# Output of a DFT surrogate for known or invented materials (not first-principles results)

Formula, Space group, Case, Theory, Remark, Result
Ti4ZnAlN2, P-6m2, -, ML-r²SCAN, -, bulk resistivity at room temperature 31.4 μΩ cm
Cu4Zn3Sn2, P4/mmm, -, ML-r2SCAN+rVV10, -, predicted Eg 0.00 eV
Sc3MgSi2, P4/mmm, -, ML-r²SCAN, -, predicted Eg 0.00 eV
"ZrGa2 on Si(001), with segregated Bi", -, -, ML-r2SCAN with HSE06 band edges, this method failed a lab check, n-SBH 0.23 eV
Hg7Tl5, C2/m, -, ML-r²SCAN, -, intraband plasma frequency 4.91 eV
RhPb2 deposited on gallium nitride (10-10), -, -, ML-r2SCAN with HSE06 band edges, this method failed a lab check, n-SBH 1.40 eV
amorphous Bi0.65Te0.35Ox, -, -, ML-r2SCAN with HSE06's shift, a learned potential made the glass; this method failed a lab check, predicted Tauc gap 3.37 eV
rhombohedral barium hexafluorosilicate (11-20)/tetragonal tin monoxide (001) junction, -, -, ML-r2SCAN+rVV10, this method failed a lab check, work of separation W_sep 0.22 J/m²
In4Ni3Au2F24, Cm, -, ML-r2SCAN+U+rVV10, -, bulk modulus 52 GPa
amorphous As0.8Bi0.15Te0.05, -, -, ML-r2SCAN+rVV10, a learned potential made the glass, formation energy 0.07 eV per atom
KLi7Cd4Cl16, P3, (10-12) facet, ML-r²SCAN, -, ionization energy 7.32 eV
Sr2GaSbO6, R-3, (10-11) facet, ML-r²SCAN, -, specific surface energy 1.44 J/m²
MgVSiO5, P1, -, ML-HSE06, -, predicted Eg 2.82 eV
CrGe2, Cmce, "Ge/Cr site exchange, charge: 0", ML-r²SCAN, -, antisite pair formation energy (nearby sites) 2.12 eV
ZrRu2O6, Pnnm, -, ML-r²SCAN, -, predicted Eg 0.00 eV
V3Rh on c-BN(001), -, -, ML-r2SCAN with HSE06 band edges, this method failed a lab check, n-SBH 3.34 eV
Sc2Ta2Mo15, R-3m, -, ML-r²SCAN, -, predicted Eg 0.00 eV
C6H14O, C2/m, (001) facet, ML-r2SCAN+rVV10, -, specific surface energy 0.08 J/m²
NiCu6Sn, Pmmn, (001) facet, ML-RPBE, -, RPBE adsorption energy of H -0.22 eV
Yb2Li, I4/mmm, (110) surface, ML-r²SCAN, -, specific surface energy 0.63 J/m²
In0.625Ga0.375As0.5625P0.4375/Al0.625Ga0.375As interface on a (001) InP substrate, -, -, ML-HSE06 + SOC, this method failed a lab check, hole barrier from In0.625Ga0.375As0.5625P0.4375 into Al0.625Ga0.375As 0.03 eV
SrPa2O6, C2/m, -, ML-r²SCAN, -, electronic dielectric permittivity εel (r2SCAN meta-GGA) 4.38
CaPt3Ga4, P4/mmm, -, ML-r²SCAN, -, modulus of elasticity in shear 21.4 GPa
amorphous GeSiOx (Ge:Si = 94:6), -, -, ML-r2SCAN with HSE06's shift, a learned potential made the glass; this method failed a lab check, predicted Tauc gap 4.97 eV
amorphous Y57Ba43 oxynitride with 16% N, -, -, ML-r2SCAN+rVV10, a learned potential made the glass, elastic modulus (E) 63 GPa
cobalt(II) sulfide, F-43m, "neutral vacancy on the Co sublattice (V_Co), cobalt-rich environment", ML-r²SCAN, -, formation energy E_f 2.05 eV
amorphous P0.93Ge0.07Ox, -, -, ML-r2SCAN with HSE06's shift, a learned potential made the glass; this method failed a lab check, predicted Tauc gap 6.44 eV
Ga3Mo8W4S24, F-43m, -, ML-r²SCAN, -, bulk resistivity at room temperature 198 μΩ cm
amorphous Nb83Si11N6 oxide, -, -, ML-r2SCAN+rVV10, a learned potential made the glass, formation energy -2.80 eV per atom
K2CsInP2, Ibam, (101) facet, ML-r²SCAN, -, ionization energy 2.62 eV
barium dititanate, Pnma, "C dopant on an O site (C_O), in the growth environment that most promotes this defect", ML-r2SCAN with HSE06 band edges, further charges may be stable, formation energy (EF = Eg/2) 2.78 eV
Pd6AuZn, C2/m, (31-2) facet, an ML model of the study of adsorption in HSE06 (starting from r2SCAN+rVV10's structures), -, H adsorption energy (HSE06) -0.70 eV